{"formula": "InxGa1−xAs (x = 0.125)/InxGa1−xP (x = 0.5) interface on GaAs(001)", "xc": "ML-HSE06 + spin-orbit coupling", "remark": "this method failed a lab check", "band offset CBM(second layer) − CBM(first layer) [eV]": 0.3}